ordered Al0.125Ga0.875N [Cm], N-on-Ga antisite defect (N_Ga) by ML-HSE06 (remark: further charges may be stable) => (0/-1) level relative to the valence band maximum 2.40 eV
non-crystalline Y17Te83 by ML-r²SCAN+rVV10 (remark: a learned potential made the glass) => E 23.3 GPa
Y6PdP2Se3 [Fmmm], (012) surface by ML-r²SCAN+rVV10 => surface energy 0.98 J/m2
RbRaLaWO6 [P4/nmm], (111) surface by ML-r2SCAN => surface energy 0.83 J/m2
Os (0001) deposited on Li2O (110) by ML-r²SCAN+rVV10 (remark: this method failed a lab check) => interface separation energy 1.28 J/m2
LuNi3B2 [Cmmm], (110) facet by ML-RPBE => DFT-RPBE adsorption energy E_ads of C 1.77 eV
non-crystalline Zn40Si37S23 by ML-r²SCAN+rVV10 (remark: a learned potential made the glass) => E 78 GPa
BaSiTeO6 [P-31c], at 300 kelvin by ML-r2SCAN => kL (no isotope scattering) 8.6 W/m·K
amorphous SiO2/HfO2 interface modified by an oxide layer of 75 at.% Gd and 25 at.% Dy on a cation basis by ML-r2SCAN (remark: a learned potential made the glass; this method failed a lab check; the HfO2 is largely crystalline) => threshold voltage shift ΔVth -0.433 V
SrFe2(SO3)4 [P-1], (10-2) surface by ML-r²SCAN+U => surface energy 0.36 J/m2
ordered BeZn2CdTe1.5SeS1.5 [C2] by ML-HSE06 => high-frequency dielectric constant ε∞ 6.28
aragonite-type LaBO3 (011)/cubic Rb2SnCl6 (111) interface by ML-r²SCAN+rVV10 (remark: this method failed a lab check) => work of separation per unit area 0.42 J/m2
cesium trifluoride (CsF3) [R-3m], missing F atom (v_F) by ML-r²SCAN with HSE06 band edges (remark: further charges may be stable) => (0/-1) level relative to the valence band maximum 3.49 eV
Zn2GaPN4 [I-4], (100) facet, from the bulk band edges by ML-r2SCAN => VBM depth below vacuum 6.51 eV
LaB2C2 [I4/m] by ML-r2SCAN => r2SCAN plasma frequency 4.54 eV
CsMnBi [P4/nmm] by ML-r²SCAN+rVV10 => estimated band gap 0.89 eV
Cs2(NO2)(NO3) [P-1], (001) facet by ML-r2SCAN => surface energy 0.14 J/m2
ScNbMn4 [F-43m] by ML-r2SCAN => modulus of rigidity (G) 75 GPa
AgCr5Se8 [P2_1/m], (101) facet, from the bulk band edges by ML-HSE06 => VBM depth below vacuum 5.43 eV
Al3Sc (111) deposited on LiF (001) by ML-r²SCAN+rVV10 with HSE06 band edges => electron injection barrier 5.30 eV
ordered Sr0.5Ca1.5Si [C2/c] by ML-r²SCANh => formation energy -0.47 eV/atom
Ba2Zr3Se8 [C2/m] by ML-r²SCAN+rVV10 => electron band mass 0.92 m0
CsMgBi [P4/nmm] by ML-r²SCAN+rVV10 => isotropic average of the lattice thermal conductivity tensor at 300 K without isotopic disorder (phonon Boltzmann equation, r2SCAN meta-GGA) 2.14 W/m·K
Ti6Bi2As [P-62m] by ML-PBEsol => estimated band gap 0.00 eV
Sr2Sc5TlB4O17 [P-1] by ML-r²SCAN+rVV10, averaged at 300 K => average effective mass of holes 6.1 m0
SbAsS3 [C2/m], (001) facet, from the bulk band edges by ML-HSE06 => VBM depth below vacuum 5.82 eV
Zr8TaFe3NiPt3 [P4/mmm] by ML-r2SCAN => estimated band gap 0.00 eV
stack of two TaAs2Br2 monolayers by ML-r²SCAN+rVV10 (remark: this method failed a lab check) => separation energy per unit area 0.247 J/m2
crystalline Mg3HfN4 electrode on a-ZrO2, interfacial oxygen 7 nm⁻² by ML-r2SCAN (remark: a learned potential made the glass) => unrelaxed Wad 3.67 J/m2
ErPt2 contact on AlGaN2 (000-1) by ML-r²SCAN with HSE06 band edges (remark: this method failed a lab check; 4f levels left out) => electron injection barrier 1.46 eV
Sc4GeSe2 [Cmcm], (101) facet by ML-r²SCAN+rVV10 => work function φ 3.32 eV
rhombohedral NiCl2 (0001) with a tetragonal RbN3 (112) overlayer by ML-r²SCAN+rVV10 with HSE06 band edges => valence band discontinuity ΔEv (positive if higher in the film) 2.23 eV